Task: estimate the ML-r2SCAN+rVV10 result for amorphous Ag64Zn36 oxide (remark: a learned potential made the glass).
Answer: Young's modulus 65 GPa

Q: What does ML-r2SCAN+rVV10 give for amorphous C71H13Si13B3 at 2.623 g/cm³ (remark: a learned potential made the glass)?
A: The Young's modulus is 297 GPa.

Q: What does ML-r2SCAN+rVV10 give for a-(TiO<sub>2</sub>)<sub>0.56</sub>(ZrO<sub>2</sub>)<sub>0.297</sub>(Y<sub>2</sub>O<sub>3</sub>)<sub>0.143</sub> (remark: a learned potential made the glass)?
A: The Young's modulus is 127 GPa.

Task: estimate the ML-r2SCAN+rVV10 result for amorphous B60Mg40 oxynitride with 39% N (remark: a learned potential made the glass).
Answer: Young's modulus 96 GPa